Estimated by a model fitted to DFT

formula; functional; remark; work of separation [J/m²]
CdCl₂(0001) on top of Bi₂O₂Se(101); ML-predicted r2SCAN+rVV10; -; 0.26
ScPt₃(110) on top of YPtSb(110); ML-predicted r2SCAN+rVV10; this method failed a lab check: work of separation; 3.12
TaRu(101) on top of CoSi₂(111); ML-predicted r2SCAN+rVV10; -; 4.16
Ta₂GaC(0001) on top of CaMg₂N₂(0001); ML-predicted r2SCAN+rVV10; this method failed a lab check: work of separation; 1.37
I41/a CaWO4(001) on Pmc21 AlGaN2(100) [wurtzite (11-20)]; ML-predicted r2SCAN+rVV10; -; 2.36
ZnO₂H₂(101) on top of ScTaO₄(010); ML-predicted r2SCAN+rVV10; -; 1.02
NbIr(101) on top of Ca₃SnO(110); ML-predicted r2SCAN+rVV10; this method failed a lab check: work of separation; 1.53
Ti₅Te₄(100) on top of LaCd(100); ML-predicted r2SCAN+rVV10; -; 1.27
PdTe(0001) on top of ThNi₂(101̄0); ML-predicted r2SCAN+rVV10; -; 3.6
Ru(101̄1) on top of PrMg(111); ML-predicted r2SCAN+rVV10; -; 3.69
GaAs(100) on top of BaB₂Se₆(001); ML-predicted r2SCAN+rVV10; -; 0.32
NbBO₄(100) on top of NaO(0001); ML-predicted r2SCAN+rVV10; -; 1.14
Pt(100) on top of Ag(111); ML-predicted r2SCAN+rVV10; -; 3.13
I-42d CuInSe2(101) on I4/mmm Rb2HgO2(001); ML-predicted r2SCAN+rVV10; -; 0.21
ScPt(110) on top of BaAg₂(011); ML-predicted r2SCAN+rVV10; -; 1.48
Y₂C₃(110) on top of BaMoO₃(110); ML-predicted r2SCAN+rVV10; -; 2.43